Machine-learning estimates, not calculations

ML-predicted r²SCAN+rVV10 run on cubic YH2(110) on rhombohedral Ba3W2O9(01-12) (remark: this method failed a lab check: work of separation) finished: interface separation energy = 1.26 J m-2
ML-predicted r²SCAN+rVV10 run on orthorhombic TiB(101) on orthorhombic BiTi8O7(010) finished: interface separation energy = 3.61 J m-2
ML-predicted r²SCAN+rVV10 run on hexagonal BN(0001) on trigonal La2O3(0001) finished: interface separation energy = 0.43 J m-2
ML-predicted r²SCAN+rVV10 run on orthorhombic CoB(001) on cubic V(100) finished: interface separation energy = 5 J m-2
ML-predicted r²SCAN+rVV10 run on tetragonal V8N(100) on tetragonal In(101) finished: interface separation energy = 2.94 J m-2
ML-predicted r²SCAN+rVV10 run on orthorhombic Ir2Si(010) on orthorhombic ZrSi2(010) finished: interface separation energy = 4.87 J m-2
ML-predicted r²SCAN+rVV10 run on cubic HfW2(100) on cubic NbO(100) finished: interface separation energy = 4.22 J m-2
ML-predicted r²SCAN+rVV10 run on cubic K(111) on hexagonal AgCoO2(0001) (remark: this method failed a lab check: work of separation) finished: interface separation energy = 2.19 J m-2